ML estimates for real and hypothetical materials

an ML model of a learned potential run on amorphous SiO2-Ta2O5-La2O3 (molar ratio 82.4:14.7:2.9) finished: density = 3.61 g cm⁻³
ML-r2SCAN+rVV10 run on amorphous Al2O3-ZrO2-SrO (molar ratio 39.9:33.6:26.6) (remark: a learned potential made the glass) finished: density = 3.96 g cm⁻³
ML-HSE06 run on amorphous Se83Ge11Si6 (remark: a learned potential made the glass) finished: predicted E_g (without band tails) = 2.39 eV
ML-r2SCAN+rVV10 run on W(100)–single-layer antimonene interface finished: unrelaxed work of separation W_sep = 4.59 J m⁻²
an ML model of the study of a defect (r2SCAN, against HSE06's band edges) run on orthorhombic RbSrBi [Pnma], barium substituting for rubidium (remark: further charges may be stable) finished: formation energy of the defect with the Fermi level at mid-gap, under growth conditions that favour it = -0.13 eV
an ML model of a dielectric-dependent hybrid + SOC run on PbHfxGe1−xO3 (x = 0.75)–KNbO3 heterointerface, strained to PbSnO3 (001) (remark: this method failed a lab check) finished: band offset CBM(KNbO3) − CBM(PbHf0.75Ge0.25O3) = -1.21 eV
ML-r2SCAN on a learned potential's paths run on trigonal Hf2B [P-3m1], hafnium vacancy hopping, path: the easiest finished: barrier height for migration = 1.64 eV
ML-r²SCAN run on trigonal Y4O4Se3 [P3m1] finished: bulk modulus = 101 GPa
ML-r2SCAN+rVV10 with HSE06 band edges run on P-6m2 NbN(10-10) on Imma Zn2SnO4(010) [spinel (110)] (remark: this method failed a lab check) finished: Schottky barrier height for electrons = 0.28 eV
ML-r2SCAN+rVV10 run on cubic AlAs(100) deposited on rhombohedral SbI3(01-12) (remark: this method failed a lab check) finished: work of separation = 0.78 J m⁻²
ML-r2SCAN+rVV10 run on monoclinic ZnRhSi4C16N16(112) slab [C2/m] finished: surface energy = 0.42 J m⁻²
ML-r2SCAN+rVV10 run on rhombohedral MoS2(0001) deposited on rhombohedral MgTiO3(0001) (remark: this method failed a lab check) finished: work of separation = 0.43 J m⁻²
ML-r²SCAN run on orthorhombic Sr7Ca2Al3Pt9 [Cmcm] finished: α_V/3 at room temperature = 13.2 10⁻⁶/K
ML-r²SCAN run on tetragonal Zr8CrGa3Si2(210) slab [P4_2/n] finished: WF = 3.85 eV
ML-r²SCAN run on tetragonal Cs2Ni33Ge15 [P4/mmm] finished: predicted E_gap = 0.00 eV
ML-HSE06 + SOC run on Si1−xGex (x = 0.625)–AlP1−xSbx (x = 0.5625) heterointerface, strained to Si (110) (remark: this method failed a lab check) finished: band offset CBM(AlP0.4375Sb0.5625) − CBM(Si0.375Ge0.625) = -0.39 eV
ML-r²SCAN run on monoclinic Ru2Pt3(010) slab [C2/c] finished: WF = 5.24 eV
ML-r²SCAN run on tetragonal Hf2In3Ag4Au4 [P-4] finished: bulk modulus = 112 GPa
ML-r2SCAN+U run on triclinic SeH2O4 [P-1] (remark: without LO-TO splitting) finished: maximum zone-center phonon frequency (no LO-TO splitting) = 3404 cm-1
ML-r2SCAN with HSE06 band edges run on NaCuZrS3 [Cmcm], Nb on Zr's site (remark: further charges may be stable) finished: ε(-/0) − E_v = 1.21 eV
ML-r²SCAN run on orthorhombic Th3C4 [Cmmm] finished: formation energy from the elements = -0.32 eV/atom
ML-r²SCAN run on orthorhombic Li3Pd4Bi [Pmma] finished: plasma energy = 3.99 eV
ML-r²SCAN run on orthorhombic MgPd2Si2(102) slab [Pmmn] finished: WF = 4.26 eV
ML-r2SCAN with HSE06 band edges run on O-terminated diamond(001)/IrSi interface (remark: this method failed a lab check) finished: Schottky barrier height for electrons = 3.17 eV